Estimates, from a fitted model

# ML-estimated band gap [electron-volts]; ML-estimated θ_D [K]
Y₂ZrS₅ 1.70 351
Ta4Sr0.2Pb0.8O11 [R3] 4.02 300
LaMg₂.₆Cd₀.₄Sb₃ 0.43 241
Bi₃C₅Br₁₂ 2.11 115
LiNb3(PO3)4 3.02 414
CdCoS₂ 1.57 253
RbGaI₄ 2.94 107
KCeO₃ 3.37 391
Ba₀.₇₅ScSr₀.₂₅CuS₃ [#63] 2.08 321
Y₂Sn₂GeS₇ 1.90 262
As₃Tm(PbO₄)₃ 3.75 294
V₃GaO₁₀ 2.44 374
LiAl₀.₉₉Cr₀.₀₁P₂S₆ 3.02 269
Li₂Sn(OH)₆ 5.32 477
Dy₂.₄Sm₀.₆Al₀.₅SiS₇ 2.53 305
Eu₂SiB₂O₈ 3.68 551
K₂Nd₂Ti₃Te₁₀ 0.18 158
Ir₀.₈₇₃₆In₀.₀₃₆₄Se₂ 0.67 240
CaZnP2O7 6.59 487
CaTe₀.₈₅Ga₀.₁₅ 2.29 237
Y6SO12 5.49 492
Cs₂.₉₇K₀.₀₃Nb₂Se₁₁As 1.40 149
NaSnPSe₄ 1.92 170
LaSiAsO₆ 5.85 524
PdGeSe₄ [#12] 1.15 187
Sr₀.₉₇Ba₀.₀₃O 5.58 416
La₁.₈Pr₀.₂CaTi₃O₁₀ 3.40 516
Ge₀.₉Si₀.₁Te 0.69 211
MgB₄Sb₄O 0.95 368
Ba₃Si₀.₆Ge₀.₄S₅ 3.19 239
Rb₁.₅₄Cu₂.₆₆Ti₅.₃₄O₁₆ [#87] 1.86 473
Pt₀.₁₁Cu₀.₈₉O 1.29 334